{"formula": "AlTi3N2 MAX phase", "case": "(0001) slab", "xc": "ML-DFT-r2SCAN", "surface energy σ [J/m^2]": 2.36}
{"formula": "ZrSiTe contact to monolayer BiOCl", "xc": "ML-r2SCAN+rVV10", "work of separation without relaxation [J/m^2]": 0.20}
{"formula": "Li23(O2)24", "sg": "#12", "case": "(001) slab", "xc": "ML-DFT-r2SCAN", "work function φ [eV]": 5.39}
{"formula": "Cs2HPO3", "sg": "#62", "xc": "ML-DFT-r2SCAN", "electron effective mass m* [m_e]": 1.61}